Rough figures, taken from calculations and perturbed at random.

Turning to the S-on-N substitutional defect at the interface of In₀.₂₅Ga₀.₇₅N on (0001)-oriented GaN (0.95×10¹⁴ per cm²), the approximate DFT (r2SCAN) dopant energy at the interface relative to that in bulk GaN amounts to -0.7 eV.
Question: For the Mg(OH)₂/MoSe₂ vdW heterojunction (remark: this method failed a lab check: barrier for holes), what is the VBO (MoSe₂ relative to Mg(OH)₂) in approximate r2SCAN+rVV10 with HSE06 band edges? Answer: about -0.2 eV.
The approximate DFT (r2SCAN) value of the E_mig for 3D diffusion for hydrogen interstitial migration in ZnO (P6₃mc, wurtzite, singly positive) is about 0.76 eV.
With the approximate hybrid DFT (HSE06) functional, the (+/0) level's depth below the conduction band minimum for the scandium–vacancy complex (Sc_Ga–Vac_Ga) in alpha-GaN (remark: Sc_Ga–v_Ga can rearrange into a lower defect) works out to about 2.84 eV.
The short answer is that the approximate hybrid DFT (HSE06) binding energy (positive = bound) for Mg_Si′ + Vac_C•• -> (Mg_Si–Vac_C)• for the magnesium–vacancy complex (Mg_Si–Vac_C) in 4H-SiC (P6₃mc) is about 2.3 eV.
For the average segregation energy per defect of a Σ = 13 (320) CSL boundary in molybdenum (second configuration) containing one carbon impurity in each of interstices 1 and 2, approximate r2SCAN (Ansatz, on a learned potential's structure, mesh ang: 32) yields -2.44 eV.
The dopant energy at the interface relative to that in bulk In₀.₂₅Ga₀.₇₅As obtained with approximate hybrid DFT (HSE06) for substitutional Si on the Ga or In site at the In₀.₂₅Ga₀.₇₅As/GaAs(001) heterointerface (1.56×10¹⁴ per cm²) is 0.01 eV.
In this work, the dopant energy at the interface relative to that in bulk GaN for substitutional In on the Al or Ga site at the AlN/GaN(0001) heterointerface (0.71×10¹⁴ per cm²) at the approximate DFT (r2SCAN) level is about -0.27 eV.
With exchange and correlation described by approximate hybrid DFT (HSE06), the dopant energy at the interface relative to that in bulk InP for substitutional Sc on the Ga or In site at the In₀.₅Ga₀.₅As/InP(001) heterointerface (1.43×10¹⁴ per cm²) is 0.00 eV.
The (0/-) level relative to the valence band maximum for the hafnium–sulfur complex (Hf_Al–S_N) in wurtzite AlN (P6₃mc) (remark: at or just beyond a band edge in HSE06), according to approximate PBE0, is about 5.48 eV.
[approximate r2SCAN (VASP, relaxed, k points: 4)] The bulk-to-site segregation energy for the S-doped a-Ti₀.₅₀Si₀.₅₀/Si contact (sample 14, dopant on Si site 1 in plane 2, with 4 Si neighbors) is -2.17 eV.
Approximate hybrid DFT (HSE06) metastable (-/2-) level's depth below the conduction band minimum for the scandium–yttrium complex (Sc_Zr–Y_Zr) in monoclinic ZrO₂ (P2₁/c): 4.09 eV.
Here the (-/2-) level's depth below the conduction band minimum for the carbon–yttrium complex (C_O–Y_Hf) in polar orthorhombic HfO₂ (Pca2₁) is given by approximate hybrid DFT (HSE06) as about 2.43 eV.
For the Te-on-As substitutional defect at the interface of Al₀.₂₅Ga₀.₇₅As on (001)-oriented GaAs (1.56×10¹⁴ per cm²), we find the approximate DFT (r2SCAN) energy on the As site in the eighth atomic layer of GaAs relative to the main interface site to be 0.0 eV.
According to approximate DFT (r2SCAN), the E_mig for 3D diffusion for the tungsten–vacancy pair moving on the silver sublattice in Ag (Fm3̄m, fcc) (remark: The lowest form has the vacancy as far from the guest as the definition allows, so they may repel, and be kept together only by the definition) equals about 1.02 eV.
In the approximate r2SCAN (VASP, unrelaxed) description of the B-doped a-Ti₀.₅₀Si₀.₅₀/Si contact (sample 14, dopant on Si site 1 in plane 2, with 4 Si neighbors), the bulk-to-site segregation energy is -0.75 eV.
Density functional theory with approximate hybrid DFT (HSE06) puts the relative energy E_rel on an interior Si lattice site (main interface site taken as zero) for C in place of Ge or Si at the interface of Si0.5Ge0.5 on Si(001) (1.69×10¹⁴ per cm²) (remark: the alloy is an ordered stand-in) at 0.0 eV.
